# Estimates from a network trained on simulations for possibly hypothetical materials (not first-principles results)

InPtRhTa [Pmmm]
functional: ML-r2SCAN meta-GGA
hyperbolic spectral bandwidth Δ(ħω): 0.000 eV